## glassy Mg–N–O (65 at.% Mg, 32 at.% N and 3 at.% O, density 2.881 g/cm³)
ML-r2SCAN results
remark: a learned potential made the glass
static dielectric constant: 13.4

## glassy Sn–Te–Se (30 at.% Sn, 7 at.% Te and 63 at.% Se)
ML-r2SCAN results
remark: a learned potential made the glass
static dielectric constant: 17.2

## glassy ZrTaYOx (Zr:Ta:Y = 40:37:23)
ML-r2SCAN results
remark: a learned potential made the glass
static dielectric constant: 21.2

## glassy SiSrPOx (Si:Sr:P = 57:24:19)
ML-r2SCAN results
remark: a learned potential made the glass
static dielectric constant: 6.13

## glassy tin hafnium oxide (Hf/(Sn+Hf) = 0.37)
ML-r2SCAN results
remark: a learned potential made the glass
static dielectric constant: 15.9

## amorphous Se66Zr34 oxide
ML-r2SCAN results
remark: a learned potential made the glass
static dielectric constant: 11.3

## glassy Al-P-Si-O-N (cation ratio Al:P:Si = 46:30:24, N/(N+O) = 0.11)
ML-r2SCAN results
remark: a learned potential made the glass
static dielectric constant: 5.76

## glassy TaNbBiOx (Ta:Nb:Bi = 53:27:20)
ML-r2SCAN results
remark: a learned potential made the glass
static dielectric constant: 22.3

## glassy InHfSnOx (In:Hf:Sn = 64:19:17)
ML-r2SCAN results
remark: a learned potential made the glass
static dielectric constant: 16.7

## glassy Al-Zr-O-N (cation ratio Al:Zr = 64:36, N/(N+O) = 0.33)
ML-r2SCAN results
remark: a learned potential made the glass
static dielectric constant: 15.6

## glassy ZrSiPOx (Zr:Si:P = 68:19:13)
ML-r2SCAN results
remark: a learned potential made the glass
static dielectric constant: 14.9

## glassy Ga–Ge–Se (11 at.% Ga, 54 at.% Ge and 35 at.% Se)
ML-r2SCAN results
remark: a learned potential made the glass
static dielectric constant: 19.8